Estimated by a model fitted to DFT

CuAu-I ordered InGaAs2 (P-4m2), Fe on In's site next to Sc on Ga's site, an ordered alloy / estimated HSE06 / energy released by the reaction Fe_In(0) + Sc_Ga(0) → Fe_In–Sc_Ga(0): 0.08 eV
low quartz (SiO2), Al on Si's site next to interstitial N / estimated HSE06 / binding energy (positive if they attract) (Al_Si(-1) + N_i(-1) → Al_Si–N_i(-2)): -1.11 eV
silicon, vacancy-mediated Fe_Si (V_Si partner), q = +2 / ML-HSE06 / diffusion barrier: 1.56 eV
hafnon, HfSiO4, complex of Cu substituting for Hf and substitutional In on the Hf sublattice / ML-estimated HSE06 (remark: shallow levels aren't counted) / transition level for -2/-3 relative to the VBM: 2.38 eV
HfZrO4 (Pc), Fe_Zr-Co_i complex, an ordered alloy / estimated HSE06 / charge-neutral pair binding energy: 4.03 eV
bulk 2H-MoS2, La in place of one Mo atom next to Re in place of one Mo atom / estimated HSE06 (remark: shallow levels aren't counted) / position of the 0/-1 level above the VBM: 1.42 eV
SnO2, As_O bound to a nearest-neighbour O vacancy in the +1 charge state, rutile / estimated r2SCAN / migration barrier: 2.57 eV
m-HfO2, F substituting for O adjacent to substitutional Mo on the Hf site / estimated HSE06 (remark: shallow levels aren't counted) / transition level above valence band (+1/0): 4.18 eV
zinc-blende GaSb (F-43m), complex of Sb occupying one Ga site and Co at an interstitial site at nearest-neighbour separation / ML-HSE06 / defect-pair binding energy for Sb_Ga(0) + Co_i(+1) + e⁻ → Sb_Ga–Co_i(0): 0.34 eV
wurtzite AlN, As substituting for Al paired with a Na interstitial / ML-HSE06 (remark: shallow levels aren't counted) / -1/-2 thermodynamic level below the CBM: 0.1 eV
hexagonal La2O3, one Ca atom in place of a host La atom and a vacancy on the O sublattice side by side / ML-estimated HSE06 / binding energy with the Fermi level at mid-gap: 0.52 eV
CdTe, Ge interstitial, q = -2, zinc-blende / ML-r2SCAN / hopping barrier for long-range diffusion: 0.9 eV